Learned estimates of DFT results for real and hypothetical materials (not first-principles results)

Formula & Theory & Interfacial energy [J/m²] \\
\hline
interface between Hf$_{3}$Rh$_{5}$ and Si(111), with segregated Be & ML-DFT-r2SCAN & 0.1 \\
ZrIr3 on 4H-SiC(000-1) & ML-DFT-r2SCAN & 1.2 \\
interface between CoSi$_{2}$ and β-Ga$_{2}$O$_{3}$($\bar{2}$01) & ML-DFT-r2SCAN & -0.1 \\
interface between BaSi$_{6}$ and Ga$_{2}$AsSb(001) & ML-DFT-r2SCAN & -0.6 \\
CuAl2 on In2AsP(001) & ML-DFT-r2SCAN & 0.7 \\
interface between MoSi$_{2}$ and CdSe(000$\bar{1}$) & ML-DFT-r2SCAN & 1.8 \\
Ti2N on Si(111), with segregated Te & ML-DFT-r2SCAN & 1.0 \\
TaIr on BP(001) & ML-DFT-r2SCAN & 1.6 \\
interface between IrGe and AlGaSb$_{2}$(001) & ML-DFT-r2SCAN & 0.5 \\
interface between ZrCr$_{2}$ and AlP(110) & ML-DFT-r2SCAN & 0.2 \\
interface between ZrCo and SiGe(110) & ML-DFT-r2SCAN & 0.1 \\
interface between YGa and BeTe(110) & ML-DFT-r2SCAN & -0.8 \\
CoZn13 on AlSb(110) & ML-DFT-r2SCAN & 0.7 \\
interface between Ti$_{5}$Sn$_{3}$ and AlGaN$_{2}$(10$\bar{1}$0) & ML-DFT-r2SCAN & 0.1 \\
interface between LaRh$_{3}$ and Ge(110) & ML-DFT-r2SCAN & -0.7 \\
CuSe2 on diamond(001) & ML-DFT-r2SCAN & 3.9 \\